Surrogate-model predictions

Crystal; Symmetry; Case; Functional; Remark; Result
alpha-Al2O3; -; Ta–Al defect pair (Ta_Al–Al_i); ML-DFT-HSE06; -; binding energy (positive if bound) for (Ta_Al-Al_i)⁺² from Ta_Al⁰ + Al_i⁺² 1.95 eV
4H-SiC; P6_3mc; Cl–N defect pair (Cl_i–N_i); surrogate DFT-HSE06; shallow levels aren't counted; charge-state transition level (0/−2) referenced to the VBM 3.13 eV
polar orthorhombic HfO2; Pca2_1; Be–Zr defect pair (Be_Hf–Zr_Hf); ML-DFT-HSE06; -; binding energy (positive if bound) for (Be_Hf-Zr_Hf)⁰ from Be_Hf⁰ + Zr_Hf⁰ 0.19 eV
c-Si; -; Pt–Ni defect pair (Pt_Si–Ni_i); estimated DFT-HSE06; shallow levels aren't counted; charge-state transition level (+1/0) under the CBM 0.89 eV
quartz (SiO2); P3_221; Be–C defect pair (Be_Si–C_Si); surrogate DFT-HSE06; -; binding energy (positive if bound) for (Be_Si-C_Si)⁰ from Be_Si⁰ + C_Si⁰ 1.17 eV